crystal  theory  remark  result
amorphous S94Mg6 oxynitride with 15% N  ML-DFT (r2SCAN)  a learned potential made the glass  estimated electronic gap counting tail states 3.37 eV
Si0.93Ti0.07O1.5N0.33 glass  ML-hybrid DFT (HSE06)  a learned potential made the glass  estimated electronic gap counting tail states 3.56 eV
amorphous Ge24As17S12Se37Te10  ML-hybrid DFT (HSE06)  a learned potential made the glass  estimated gap without tail states 2.00 eV
Ge42Si13Te8Se37 glass (at.%)  ML-r²SCAN+D3  a learned potential made the glass  estimated gap without tail states 1.35 eV
amorphous Ga75Sc20Mg5 oxynitride with 6% N  ML-hybrid DFT (HSE06)  a learned potential made the glass  estimated electronic gap counting tail states 4.00 eV
Si0.73Sr0.14Y0.13O0.99N0.53 glass  ML-DFT (r2SCAN)  a learned potential made the glass  estimated electronic gap counting tail states 3.52 eV
amorphous Ge21As18Se61  ML-hybrid DFT (HSE06)  a learned potential made the glass  estimated gap without tail states 2.26 eV
As16Sb23Se33S28 glass (at.%)  ML-r²SCAN+D3  a learned potential made the glass  estimated gap without tail states 1.58 eV
Ge17Sb3Se80 glass (at.%)  ML-hybrid DFT (HSE06)  a learned potential made the glass  estimated gap without tail states 2.27 eV
Ge41Si11Se40S8 glass (at.%)  ML-r²SCAN+D3  a learned potential made the glass  estimated gap without tail states 1.51 eV
amorphous Sc46Y33Si21 oxide  ML-hybrid DFT (HSE06)  a learned potential made the glass  estimated electronic gap counting tail states 5.35 eV
SiO2–Y2O3–Al2O3 glass (65.8 mol% SiO2, 23.5 mol% Y2O3, 10.7 mol% Al2O3)  ML-hybrid DFT (HSE06)  a learned potential made the glass  estimated electronic gap counting tail states 5.73 eV